Every entry in this file is a machine-learned estimate of what the listed functional would return, not a calculated or measured result. Some random noise has been added.

We report the ML-HSE06 binding energy (cost of moving the two defects far apart, all species neutral) for a defect pair in HfO2 (P21/c) with the Cd_Hf substitutional defect next to one Re atom in place of a host Hf atom as 1.8 eV.
Entry for a single B interstitial next to a single Hf interstitial in 3C-SiC (remark: all defects neutral): ML-HSE06 pair binding energy = about 1.9 eV.
Next is a single As atom replacing O paired with one C atom in place of a host Hf atom at nearest-neighbour distance in HfO2 (Pca21), where ML-HSE06 puts the binding energy (neutral pair relative to its separate neutral parts, positive if bound) at about 2.4 eV.
Result for the nearest-neighbour pair of Sb at a site normally held by Te and interstitial Ni in zinc-blende CdTe (remark: all defects neutral), ML-HSE06 level, pair binding energy: 1.55 eV.
